Surrogate-model predictions

monoclinic HfO2 (space group P21/c), Mg on Hf's site next to interstitial Co
functional: estimated HSE06
remark: shallow levels aren't counted
(-/2-) charge transition level above the VBM: 4.62 eV